# Machine-learning estimates for possibly hypothetical materials

Calculations on Ca₂Si₂SbAs₃ (space group C2, #5) with ML-HSE yield an estimated bandgap of 1.21 eV.